# Surrogate-model predictions for possibly hypothetical materials

At the ML-r2SCAN level, a film of PdHf on amorphous SiO2 (remark: a learned potential made the glass) shows an unrelaxed W_sep of 1.94 J m-2.
According to an ML model of the study of adsorption in HSE06+D4 (starting from r²SCAN's structures), the CoGd(BO3)2(10-14) surface [R-3] has a NH3 adsorption energy (HSE06+D4) of -1.77 eV.
According to ML-HSE06, the (110) surface of Sr5As2Sb6 [Pbam] (from the bulk band edges) has an ionization energy of 3.65 eV.
At the ML-r2SCAN level, Zr2PtSi [Amm2] shows a ħω_p of 3.87 eV.